Compound & Space group & System & Functional & Remark & Result \\
\hline
In0.6875Ga0.3125As0.75P0.25/In0.6875Ga0.3125P interface on a (110) InP substrate & - & - & ML-HSE06 + spin-orbit coupling & this method failed a lab check & band offset CBM(second layer) − CBM(first layer) 0.21 eV \\
monoclinic BaIn2O4 & P2_1/c, No. 14 & O interstitial (O_i), defect formation energy minimized over growth conditions & ML-r2SCAN with HSE06 band edges & further charges may be stable & midgap formation energy 1.88 eV \\
1L-HfSe2 supported on ZrSiSe & - & - & ML-r2SCAN+rVV10 with HSE06 band edges & this method failed a lab check & Schottky barrier height for electrons 0.31 eV \\
(11-20)-oriented trigonal TaInGa3Co5Cu surface & P3m1, No. 156 & - & ML-r²SCAN & - & work function 4.70 eV \\
monoclinic Rb2SrHfSe4 & P2/m, No. 10 & - & ML-r2SCAN+rVV10 & - & shear modulus μ 23.9 GPa \\
Si (100)–PtZn interface & - & - & ML-r2SCAN with HSE06 band edges & this method failed a lab check & Schottky barrier height for electrons 0.61 eV \\
a-Te0.51Se0.49 & - & - & an ML model of a learned potential & - & mass density 5.14 g/cm3 \\
LaCe2CuN4 & P1 & - & ML-HSE06 & - & estimated band-gap energy 1.72 eV \\
a-Se0.72As0.19P0.09 & - & - & ML-r2SCAN+rVV10 & a learned potential made the glass & elastic modulus 14.0 GPa \\
monoclinic Y4VAsS2 & P2/m, No. 10 & - & ML-r²SCAN & - & estimated band-gap energy 0.00 eV \\
rhombohedral Cs3LiTa4O12 & R-3c, No. 167 & - & ML-r²SCAN & - & E_f -2.84 eV/atom \\
triclinic Mn(CO3)(O2) & P1, No. 1 & (-111) facet, from the bulk band edges & ML-HSE06 & - & ionization potential (IP) 8.43 eV \\
MnVFe8Pd4Ru2 & P4/mmm & - & ML-r²SCAN & - & resistivity ρ at 300 K 21.1 μΩ-cm \\
crystalline Ti3NbC4 deposited on Al2O3 & - & - & ML-r²SCAN & a learned potential made the glass; this method failed a lab check & EWF 4.31 eV \\
hexagonal Ga2MoCSe3 & P6_3mc, No. 186 & absolute temperature 300 K & ML-r2SCAN+rVV10 & - & lattice thermal conductivity without isotope scattering 39 W m-1 K-1 \\
W in Al at 700 K & - & - & ML-r²SCAN & - & free energy of grain boundary segregation -0.35 eV \\
trigonal ordered Rb0.5Cs2.5As & P3m1, No. 156 & - & ML-r2SCAN+rVV10 & - & E_f -0.45 eV/atom \\
trigonal SrV2O6 & P-31m, No. 162 & vanadium–strontium anti-site defect pair, charge: 0 & ML-r²SCAN & - & antisite pair formation energy (nearby sites) 4.71 eV \\
monolayer PdSe2 on Zr(0001) & - & - & ML-r2SCAN+rVV10 with HSE06 band edges & this method failed a lab check & Schottky barrier height for electrons 1.20 eV \\
(10-1)-oriented monoclinic Ge(SeO3)2 surface & P2_1/c, No. 14 & from the bulk band edges & ML-HSE06 & - & ionization potential (IP) 9.20 eV \\
orthorhombic Cs2BaI4 & Cmce, No. 64 & - & ML-r²SCAN & - & clamped-ion permittivity ε_∞ computed with the r2SCAN functional 2.98 \\
monoclinic BaGdO3 & P2_1/c, No. 14 & neutral vacancy on the Gd sublattice (V_Gd), gadolinium-rich environment & ML-r²SCAN & - & formation energy 12.40 eV \\
Ga & I41/amd & dilute Mg solute & ML-r²SCAN & - & enthalpy of dissolution of the solute from its elemental form 0.01 eV \\
Fe0.89P0.11 amorphous alloy & - & - & ML-r²SCAN & a learned potential made the glass & mass density 7.35 g/cm3 \\